Source of all values: a machine-learned model estimating the named method's output, not calculations or measurements. Some random noise has been added.

ML-r2SCAN+rVV10 relaxed separation work (lower of the values for leaving the impurity on the film or on the substrate) for W(110) on fluorite-type CaF2(111) with 5.2e14 atoms/cm² of O where the two meet (remark: this method failed a lab check: a work of adhesion's change between two substrates): 0.56 J/m².
This section concerns the interface between Au(111) and ζ-Fe2N-type W2C(111) containing B at an areal density of 13.2 nm^-2 (remark: not checked against measurements), whose relaxed work of adhesion in ML-r2SCAN is 1.2 J/m².
For Cu3Au(111) deposited over O at 0.90 monolayer coverage on SrO(001) (rock salt structure) (remark: this method failed a lab check: a work of adhesion's change between two substrates), the relaxed separation work at the ML-r2SCAN+rVV10 level of theory is about 1.24 J/m².
ML-r2SCAN+rVV10 | Sn(100) on MoO2(010) (tugarinovite structure) with Mn at an areal density of 8.4 nm^-2 where the two meet (remark: this method has passed no lab check, and failed one on pairs that react) | film-substrate work of separation (including relaxation, with the impurity remaining on the surface where it is more stable) | 1.5 J/m2
For the work of separation (relaxed separated slabs minus the joined interface, per unit area, with the impurity on its preferred side) of the Os(0001)/ReB2(11-20) (rhenium diboride structure) stack with 12.0 Si atoms per square nanometre between the layers (remark: not checked against measurements), ML-r2SCAN yields 3.2 J/m2.
The ML-r2SCAN value of the relaxed work of separation for the Ru(0001)-on-CuAl2-type Ni2B(101) interface carrying 1.3e15 atoms/cm² of Cl (remark: not checked against measurements) is about 1.88 J/m².
Turning to the Pd(001)/ζ-Fe2N-type W2C(111) interface after the addition of H at a dose of 5.1e14 cm^-2 (remark: this method has passed no lab check, and failed one on pairs that react), the ML-r2SCAN+rVV10 work of separation (relaxed, with the impurity staying on whichever surface gives the lower energy) amounts to 3.49 J/m².
If ML-r2SCAN+rVV10 is used for Au(111) bonded to TiN(110) (rock salt structure) with 6.6 Cl atoms per square nanometre in between (remark: this method has passed no lab check, and failed one on pairs that react), the resulting relaxed work of adhesion is 0.51 J/m2.
Result for the Cr(110)/YSi(111) (CrB structure) interface after the addition of C at a dose of 3.7e14 cm^-2 (remark: this method has passed no lab check, and failed one on pairs that react), ML-r2SCAN+rVV10 level, work of adhesion (energy per area to part the interface into relaxed surfaces, leaving the impurity where the energy is lower): 2.8 J/m².
Result for the Pt(001)-on-monoclinic tungsten trioxide-type WO3(010) interface carrying H at an areal density of 7.2 nm^-2 (remark: this method failed a lab check: a work of adhesion's change between two substrates), ML-r2SCAN+rVV10 level, relaxed work of adhesion: 0.49 J/m².
The ML-r2SCAN value of the relaxed work of separation for an overlayer of Al(111) on rutile-type SnO2(110) with N at 12.8 atoms per nm² at the buried interface (remark: not checked against measurements) is about 2.55 J/m2.
The relaxed separation energy per unit area that ML-r2SCAN+rVV10 assigns to the Ag(111)/baddeleyite-type HfO2(111) junction incorporating B at 0.57 monolayer coverage (remark: this method failed a lab check: a work of adhesion's change between two substrates) is 0.92 J/m2.
Note that the ML-r2SCAN+rVV10 interfacial work of separation (both surfaces relaxed, impurity retained by the one that binds it more strongly) for Au(111) on CoSi(110) (FeSi structure) with a sheet density of 9.8e14 Ti atoms per cm² between them (remark: this method has passed no lab check, and failed one on pairs that react) is 3.6 J/m2.
Result for the Ag(111)/W-ended WC(0001) (tungsten carbide structure) interface with 1 ML of O (remark: this method has passed no lab check, and failed one on pairs that react), ML-r2SCAN+rVV10 level, work of separation: about 0.8 J/m2.
